1. MgZnLa₆ in P4/mmm, no. 123: ML-DFT-r2SCAN predicted band gap 0.00 eV
2. Sn₄Cu₆Ba in P-6m2, no. 187: ML-DFT-r2SCAN predicted band gap 0.00 eV
3. Bi₂AuRh₉ in P4/mmm, no. 123: ML-DFT-r2SCAN predicted band gap 0.00 eV
4. Y4BeZnAs2 in P4/mmm: ML-DFT-PBEsol predicted band gap 0.00 eV
5. ZnLa₃N in Pnma, no. 62: ML-DFT-r2SCAN predicted band gap 0.00 eV
6. Tl2CdZrS4 in P2/m: ML-DFT-r2SCAN predicted band gap 0.57 eV
7. Nb₃ZrCa₄N₈ in R-3m, no. 166: ML-DFT-r2SCAN predicted band gap 0.00 eV
8. SiBi2H14C10S7 in P-1: ML-r2SCAN+rVV10 predicted band gap 2.35 eV